A fitted model's guesses for possibly hypothetical materials

We ran ML-r2SCAN+rVV10, quasi-harmonic to first order on Li6MoNiAs4 (space group #4) and found that its average linear CTE at room temperature (r2SCAN) is 21 ppm/°C.
When Cs2UTe4 (space group Pnma) is calculated with ML-r2SCAN+rVV10, the rigidity modulus is 9 GPa.
When NaCd2InSe4 (space group #121) is calculated with ML-r²SCAN, the predicted band gap is 1.5 eV.
We ran ML-r²SCAN on the (100) PbPtSe3 surface (space group #62) and found that its *H2O adsorption energy ΔE from r2SCAN is -0.4 eV.
When cubic Ar (111) on top of monoclinic Bi2Se3O10 (100) is calculated with ML-r2SCAN+rVV10 with HSE06 band edges, the hole barrier from Ar into Bi2Se3O10 is -2.1 eV.
We ran ML-HSE on a-Ga14Ge13Se73 (at.%) (remark: a learned potential made the glass) and found that its predicted E_gap (excl. tail states) is 2.1 eV.
When a-(Ta2O5)0.587(GeO2)0.349(SiO2)0.063 is calculated with ML-r²SCAN (remark: a learned potential made the glass), the ε(0) is 14.
When the (101) Fe6Pt2C surface (space group #123) is calculated with ML-r²SCAN, the workfunction is 4.4 eV.
When the In0.375Al0.5Ga0.125As0.5625P0.4375/InxGa1−xP (x = 0.875) interface, coherently strained to (110)-oriented GaAs0.125P0.875 is calculated with ML-HSE06 + SOC (remark: this method failed a lab check), the electron barrier from In0.375Al0.5Ga0.125As0.5625P0.4375 into In0.875Ga0.125P is -0.1 eV.
When the In0.1875Al0.25Ga0.5625As/ZnS0.5Se0.4375Te0.0625 interface, coherently strained to (001)-oriented GaAs is calculated with ML-HSE06 + SOC (remark: this method failed a lab check), the hole barrier from In0.1875Al0.25Ga0.5625As into ZnS0.5Se0.4375Te0.0625 is 0.9 eV.
We ran ML-r2SCAN+rVV10 on a-SnO2–In2O3–Ga2O3 (65.8 mol% SnO2, 32.2 mol% In2O3, 2 mol% Ga2O3) (remark: a learned potential made the glass) and found that its Young's modulus (Y) is 118 GPa.
When hexagonal Zn (0001) deposited on cubic La2Hf2O7 (110) is calculated with ML-r2SCAN+rVV10 (remark: this method failed a lab check), the work of separation W_sep is 0.6 J m⁻².